Machine-learning estimates for materials that may not exist (not simulated directly):

When the (100) surface of Cu3VS4 [P-43m] (from the bulk band edges) is calculated with ML-HSE06, the ionization potential is 4.99 eV.
When a (10-11)-oriented surface of Br9Fr3Sn2 [P6_3/mmc] (from the bulk band edges) is calculated with ML-HSE06, the ionization potential is 5.66 eV.